Estimated by a model fitted to DFT

I4/mmm VNi3 (101) deposited on P6_3/mmc C (0001) by ML-predicted r²SCAN+rVV10 → separation work 1.49 J/m2
I4/mmm ZrAl3 (001) deposited on I-42d CdSnP2 (100) by ML-predicted r²SCAN+rVV10 (remark: this method failed a lab check: work of separation) → separation work 1.75 J/m2
Fm-3m Co2MnSn (100) deposited on P6_3/mmc AuSn (10-10) by ML-predicted r²SCAN+rVV10 → separation work 2.72 J/m2
R-3m B13C2 (0001) deposited on C2/c Ta2O5 (100) by ML-predicted r²SCAN+rVV10 (remark: this method failed a lab check: work of separation) → separation work 2.92 J/m2
Fm-3m LuS (100) deposited on Fm-3m PbTe (100) by ML-predicted r²SCAN+rVV10 (remark: this method failed a lab check: work of separation) → separation work 0.98 J/m2
I-43d Y2C3 (110) deposited on Fm-3m AcH2 (111) by ML-predicted r²SCAN+rVV10 → separation work 1.45 J/m2
I4/mcm Cr5B3 (101) deposited on P-4m2 Si3Ge (110) [diamond structure (100)] by ML-predicted r²SCAN+rVV10 (remark: this method failed a lab check: work of separation) → separation work 3.92 J/m2
Pa-3 PdSb2 (111) deposited on P6/mmm ZrB2 (10-11) by ML-predicted r²SCAN+rVV10 → separation work 2.75 J/m2